Properties predicted by machine learning for real and hypothetical materials

Calculations on the TiNi₃/InP(110) metal-semiconductor junction with ML-r²SCAN yield a γ_int of 0.85 J m-2. With ML-r²SCAN, we obtain for the PtZn/GaAs(110) metal-semiconductor junction a γ_int of 0.89 J m-2.